A fitted model's guesses for known or invented materials (not first-principles results).

crystal, theory, remark, φBn [eV]
hexagonal PtSb(10-10) deposited on cubic Ge(110), ML-r²SCAN+rVV10 with HSE06 band edges, this method failed a lab check, 0.76
L12 TmIn₃(100) deposited on tetragonal LaCuOSe(102), ML-r²SCAN+rVV10 with HSE06 band edges, this method failed a lab check; 4f levels left out, 1.09
face-centered cubic Ag(100) deposited on cubic Y₂O₃(110), ML-r²SCAN+rVV10 with HSE06 band edges, this method failed a lab check, 2.48
bct In(001) deposited on rhombohedral B(10-11), ML-r²SCAN+rVV10 with HSE06 band edges, this method failed a lab check, 1.59
hexagonal SrAg₅(11-21) deposited on cubic AlP(110), ML-r²SCAN+rVV10 with HSE06 band edges, this method failed a lab check, 0.82
NaCl-type InTe(111) deposited on cubic C(100), ML-r²SCAN+rVV10 with HSE06 band edges, this method failed a lab check, 4.26
hexagonal Hf(0001) deposited on orthorhombic PbCl₂(100), ML-r²SCAN+rVV10 with HSE06 band edges, this method failed a lab check, 1.41
Pbcn W2C(010) on Ima2 Ca2Ga2O5(010), ML-r²SCAN+rVV10 with HSE06 band edges, this method failed a lab check, 0.63